Approximate values: calculated results with some random noise added.

Turning to As in place of N at the interface of In0.25Ga0.75N on GaN(0001) (2.85×10¹⁴ per cm²), the approximate r²SCAN segregation energy from bulk GaN amounts to -0.46 eV.
The entry for interstitial lithium (Li_i) diffusion in gallium oxide Ga2O3 (C2/m, β-phase, singly positive) records the approximate HSE06 energy barrier for migration along [0 1 0] as 0.1 eV.
Approximate r²SCAN | diffusion of the Cr_Al-V_Al complex in Al (remark: The lowest form has the vacancy as far from the guest as the definition allows, so they may repel, and be kept together only by the definition) | solute-vacancy binding energy (positive = attractive) | 0.05 eV
For reference, the approximate r²SCAN maximum saddle-point energy of jumps in which the solute moves for Ta migration by the vacancy mechanism in TiSi2 (Fddd, C54, on Ti's site, paired with a vacancy of Ti) is 4.35 eV.
Based on approximate HSE06, the metastable E_CBM - E(3−/2−) for a complex of fluorine on the oxygen site and a germanium-site vacancy (F_O–V_Ge) in alpha-quartz GeO2 (P3121) (remark: F_O–v_Ge(-3) may not be converged; F_O–v_Ge can rearrange into a lower defect) is estimated at 1.69 eV.
As for F as an interstitial at the interface of GaP on Si(001) (1.69×10¹⁴ per cm²), the interface segregation energy E_seg with respect to bulk Si with approximate r²SCAN comes out at about -0.5 eV.
Estimated valence band step from KTa0.5Nb0.5O3 to PbTiO3 for the lead titanate/KTa0.5Nb0.5O3 heterojunction, (001) orientation, at the in-plane lattice constant of PbTiO3 (approximate dielectric-dependent hybrid + SOC): 1.1 eV.
Property: Em (3D); system: interstitial hafnium (Hf_i) diffusion in indium oxide In2O3 (Ia-3, bixbyite, net charge +4) (remark: In r2SCAN a form with the displaced host atom further from the guest, or the host further rearranged, lies up to 0.9 eV below the lowest compact form); approximate r²SCAN value: about 2.0 eV.
The approximate HSE06 binding energy (positive if bound) for (Mg_Si–Mg_Si)^3- formed from Mg_Si^2- + Mg_Si^- for Mg on Si's site next to Mg on Si's site in β-Si3N4 (P63/m) is -0.67 eV.
The short answer is that the approximate HSE06 binding energy (positive if bound) for neutral defects for a complex of lithium on the gallium site and oxygen on the nitrogen site (Li_Ga–O_N) in gallium nitride GaN is about 4.26 eV.
Approximate r²SCAN+rVV10 with HSE06 band edges | praseodymium oxyselenide (0001) [P-3m1] covered by indium monoselenide (0001) [P63/mmc] (remark: 4f levels left out) | valence band step from Pr2O2Se to InSe | -0.94 eV
The approximate HSE06 + SOC data give the valence band step from Al0.1875Ga0.8125N to Al0.375Ga0.625N for the AlGaN (37.5% Al)/AlGaN (18.75% Al) heterojunction, (0001) orientation, at the in-plane lattice constant of GaN (remark: this method failed a lab check: barrier for holes) as 0.1 eV.
Q: What is the approximate r²SCAN migration barrier within the (0 0 1) plane for interstitial tungsten (W_i) diffusion in gallium nitride GaN (triply positive, unpaired electrons: 1)? A: about 0.7 eV.
We consider a complex of aluminum on the silicon site and carbon on the nitrogen site (Al_Si–C_N) in β-N4Si3, for which the approximate HSE06 binding energy (positive if bound) for neutral defects is about 1.13 eV.
Result for O on N's site next to S on N's site in wurtzite AlN (P63mc) (remark: at or just beyond a band edge in HSE06), approximate r²SCAN level, E(−/0) - E_VBM: about 5.01 eV.
If approximate HSE06 is used for a complex of sulfur on the nitrogen site and a nitrogen-site vacancy (S_N–V_N) in c-BN (remark: S_N–v_N can rearrange into a lower defect; v_N can rearrange into a lower defect), the resulting binding energy (positive if bound) for (S_N–V_N)^2+ formed from S_N^+ + V_N^+ is about -0.62 eV.
Here the change in the band discontinuities ΔEv and ΔEc (Al0.25Ga0.75N minus GaN) for Sc in place of Al or Ga at the interface of Al0.25Ga0.75N on GaN(0001) (2.85×10¹⁴ per cm²) is given by approximate HSE06 as about 0.01 eV.
